Al0.5Ga0.5As0.875Sb0.125/In0.1875Ga0.8125As0.5625Sb0.4375 heterostructure, strained to InP (001) by ML-HSE06 + SOC (remark: this method failed a lab check) => conduction band offset of the second layer with respect to the first layer -0.36 eV
InSe2Y (R3m), Se(In) by ML-DFT-HSE06 (remark: further charges may be stable) => transition level ε(0/1-) measured from the VBM 0.00 eV
Cl6NbTl (R3) by ML-r2SCAN+rVV10 => modulus of rigidity (G) 6.7 GPa
monolayer SnSe in contact with PtTe by ML-r2SCAN+rVV10 with HSE06 band edges (remark: this method failed a lab check) => electron Schottky barrier 1.23 eV
Bi2MnS2Se2 (P-1) by ML-DFT-r2SCAN => ε_∞ (r2SCAN) 12.1
amorphous TiZnO3 on 4H-SiC by ML-r2SCAN with hybrid band edges (remark: a learned potential made the glass; this method failed a lab check) => conduction band discontinuity (insulator minus the semiconductor) -0.15 eV
AgNaNi2O8V2 (P-1) by ML-DFT-HSE06 => optical dielectric constant 4.21
CHf3NTl2 (P21/m) by ML-DFT-r2SCAN => estimated band gap 0.00 eV
CuMg2InTe4 (I-42m), Eu on In's site by ML-r2SCAN with HSE06 band edges (remark: further charges may be stable) => transition level ε(0/1-) measured from the VBM 0.84 eV
BTaV(010) surface (Pmma) by ML-RPBE => RPBE adsorption energy of H -1.00 eV
NbTe2(20-1) [C2/m]/InAs(110) [F-43m] stack, coincidence cell 3 by ML-r2SCAN+rVV10 with HSE06 band edges (remark: this method failed a lab check) => electron Schottky barrier -0.11 eV
AsBrO4Sr2 (Pbcm) by ML-DFT-HSE06 => optical dielectric constant 2.99
MnNi4TeY4 (P4/nmm) by ML-DFT-r2SCAN => estimated band gap 0.00 eV
amorphous Si27N42B20H11 at 2.519 g/cm³ by ML-r2SCAN+rVV10 (remark: a learned potential made the glass) => Young's modulus of elasticity 185 GPa
F2O3WZn (Cmcm), Tm(Zn) by ML-DD-RSH-CAM (remark: further charges may be stable; 4f levels left out) => transition level ε(1+/0) measured from the VBM 5.82 eV
HO2STl (Pnna), Vac(O) by ML-r2SCAN with HSE06 band edges (remark: further charges may be stable) => transition level ε(0/1-) measured from the VBM 3.09 eV